Properties predicted by machine learning for real and hypothetical materials (not calculations):

Calculations on CsPr2OsO6 (P21/c) with ML-r2SCAN and HSE06 yield an electronic permittivity of 4.21.
With ML-r2SCANh, we obtain for Cs1 La3 O6 Rb2 (No. 166) an electronic permittivity of 3.48.
Calculations on Cl9 Fe2 In1 K2 Na2 (No. 140) with ML-r2SCAN and r2SCAN+rVV10 yield an electronic permittivity of 3.07.
With ML-r2SCAN+U and HSE06, we obtain for RbMnF3 (rubidium manganese fluoride) (No. 221) an electronic permittivity of 2.23.
Calculations on Mn2 Ni1 O6 (No. 58) with ML-r2SCAN and HSE06 yield an electronic permittivity of 9.1.
With ML-r2SCANh, we obtain for Ruddlesden–Popper Ba3Zr2O7 an electronic permittivity of 4.06.
With ML-r²SCAN, we obtain for Ca1 S14 Te3 Zn16 (No. 36) an electronic permittivity of 5.78.
Calculations on CsLuSiS4 (P21) with ML-HSE06 yield an electronic permittivity of 4.13.
With ML-HSE06, we obtain for SnIBr (tin(II) bromide iodide) (No. 62) an electronic permittivity of 6.23.
Calculations on Al7 Ga1 In24 P32 (No. 215) with ML-r²SCAN yield an electronic permittivity by r2SCAN of 8.9.
Calculations on Bi2 K6 La7 Na3 S18 (No. 99) with ML-HSE06 yield an electronic permittivity of 4.98.
With ML-HSE06, we obtain for Bi1 Cs1 Ge1 O4 (No. 14) an electronic permittivity of 3.29.
Calculations on K2Zn2Si8O19 (C2) with ML-HSE06 yield an electronic permittivity of 2.35.
Calculations on half-Heusler TaRhSn with ML-r²SCAN yield an electronic permittivity of 18.2.
With ML-r²SCAN, we obtain for Au1 Li3 O3 (No. 136) an electronic permittivity by r2SCAN of 4.04.
With ML-r²SCAN, we obtain for As1 Br1 O2 Pb1 (No. 63) an electronic permittivity of 5.07.